Crystal & Space group & Case & Functional & Remark & Result \\
\hline
Cs3K4NaZr4I24 & P2 & - & ML-r²SCAN+rVV10 shifted to the HSE06 gap & - & refractive index extrapolated to infinite wavelength 2.1 \\
ScMnO3 & No. 15 & - & ML-r²SCAN+U & - & phonon band centre 371 cm-1 \\
CaRu(BO3)2 & No. 4 & - & ML-r²SCAN+U & - & magnetic moment per atom 0.00 μB per atom \\
Tl3Sc2PuTe6 & No. 12 & - & ML-r²SCAN+rVV10 & - & predicted direct gap Eg^dir 0.5 eV \\
Cs3Ba2UTe6 & C2/m & - & ML-r²SCAN+rVV10 shifted to the HSE06 gap & - & predicted onset–gap separation (E_onset − E_gap) 0.10 eV \\
AlZnCu2Sn4 & No. 99 & - & ML-r²SCAN & - & interband ε2 at 2 eV 26 \\
TaAl5V2PtO15 & P42nm & - & ML-r²SCAN shifted to the HSE06 gap & - & ordinary refractive index at 589 nm 2.2 \\
Sr2Cu7IrRhO9 & Cmmm & - & ML-r²SCAN & - & Curie-Weiss temperature θCW 22 K \\
MgGa2Se4 & No. 166 & T = 300 K & ML-r²SCAN+rVV10 & - & phonon frequency at which cumulative κ_lat reaches 90% of the total 97 cm-1 \\
MnSbSe2Cl & No. 62 & T = 300 K & ML-r²SCAN+rVV10 & - & heat-capacity-weighted anharmonic phonon linewidth as a percentage of frequency 4.6 \\
P19Se46Te35 glass & - & - & ML-r²SCAN+rVV10 & a learned potential made the glass & avg. bond length 2.49 Å \\
Al(SeO4)F & P-1 & - & ML-r²SCAN & - & phonon band centre 445 cm-1 \\